Estimates for ideal, clean interfaces

{"compound": "Fddd TiSi2(001) on P4/mmm Ba2Nb5O9(001)", "method": "surrogate r2SCAN+rVV10", "W_sep [J m⁻²]": 1.82}
{"compound": "B1 LiF(100) covered by monoclinic BiSe2(100)", "method": "surrogate r2SCAN+rVV10", "W_sep [J m⁻²]": 0.24}
{"compound": "cubic CuI(100) covered by cubic SrTl(100)", "method": "surrogate r2SCAN+rVV10", "remark": "this method failed a lab check: work of separation", "W_sep [J m⁻²]": 1.14}
{"compound": "orthorhombic Rh2O3(001) covered by cubic FeS2(100)", "method": "surrogate r2SCAN+rVV10", "W_sep [J m⁻²]": 1.69}
{"compound": "Fm-3m InTe(100) on P42/mnm TiO2(101)", "method": "surrogate r2SCAN+rVV10", "remark": "this method failed a lab check: work of separation", "W_sep [J m⁻²]": 0.68}
{"compound": "cubic CuCl(110) covered by 3C-Ag(100)", "method": "surrogate r2SCAN+rVV10", "remark": "this method failed a lab check: work of separation", "W_sep [J m⁻²]": 0.87}
{"compound": "cubic antiperovskite Sr3BiN(110) covered by orthorhombic Sc2Se3(001)", "method": "surrogate r2SCAN+rVV10", "W_sep [J m⁻²]": 1.64}
{"compound": "face-centered cubic Au(111) covered by cubic NiAl(110)", "method": "surrogate r2SCAN+rVV10", "W_sep [J m⁻²]": 2.82}
{"compound": "P63/mmc Be(10-11) on P4/mmm K2PtCl4(100)", "method": "surrogate r2SCAN+rVV10", "remark": "this method failed a lab check: work of separation", "W_sep [J m⁻²]": 0.22}
{"compound": "monoclinic Cu2GeS3(010) covered by hexagonal Tc(0001)", "method": "surrogate r2SCAN+rVV10", "remark": "this method failed a lab check: work of separation", "W_sep [J m⁻²]": 2.78}
{"compound": "R-3c Fe2O3(0001) on P-3m1 BaMg2P2(0001)", "method": "surrogate r2SCAN+rVV10", "W_sep [J m⁻²]": 2.06}
{"compound": "Imm2 Cu2SnTe3(121) on Fm-3m ThN(100)", "method": "surrogate r2SCAN+rVV10", "W_sep [J m⁻²]": 1.61}
{"compound": "P63/mmc Tc(10-11) on Pnma BaI2(100)", "method": "surrogate r2SCAN+rVV10", "remark": "this method failed a lab check: work of separation", "W_sep [J m⁻²]": 1.03}
{"compound": "monoclinic CoGe(001) covered by hexagonal Ho(0001)", "method": "surrogate r2SCAN+rVV10", "W_sep [J m⁻²]": 4.09}
{"compound": "cubic TaN(100) covered by hexagonal Pd2Ge(10-10)", "method": "surrogate r2SCAN+rVV10", "W_sep [J m⁻²]": 2.4}
{"compound": "rhombohedral Ni3S2(10-11) covered by monoclinic Ni3Sn4(100)", "method": "surrogate r2SCAN+rVV10", "W_sep [J m⁻²]": 2.13}
{"compound": "cubic HfRu(110) covered by B35 CoSn(0001)", "method": "surrogate r2SCAN+rVV10", "W_sep [J m⁻²]": 4.35}
{"compound": "rhombohedral RbHoO2(10-14) covered by cubic HgF2(111)", "method": "surrogate r2SCAN+rVV10", "W_sep [J m⁻²]": 1.21}
{"compound": "orthorhombic P(010) covered by cubic Sc3InN(110)", "method": "surrogate r2SCAN+rVV10", "remark": "this method failed a lab check: work of separation", "W_sep [J m⁻²]": 1.73}
{"compound": "Fm-3m ZrN(100) on P63/mmc Mo2GaC(0001)", "method": "surrogate r2SCAN+rVV10", "W_sep [J m⁻²]": 3}
{"compound": "tetragonal AgInS2(110) covered by NiAs-type RhTe(10-10)", "method": "surrogate r2SCAN+rVV10", "remark": "this method failed a lab check: work of separation", "W_sep [J m⁻²]": 0.82}
{"compound": "tetragonal NbPd3(001) covered by orthorhombic CoB(210)", "method": "surrogate r2SCAN+rVV10", "W_sep [J m⁻²]": 4.79}
{"compound": "orthorhombic Ag2BaSnS4(001) covered by orthorhombic FeAl6(111)", "method": "surrogate r2SCAN+rVV10", "remark": "this method failed a lab check: work of separation", "W_sep [J m⁻²]": 1.14}
{"compound": "orthorhombic Sb2Se3(100) covered by MgCu2-type ScNi2(111)", "method": "surrogate r2SCAN+rVV10", "remark": "this method failed a lab check: work of separation", "W_sep [J m⁻²]": 2.79}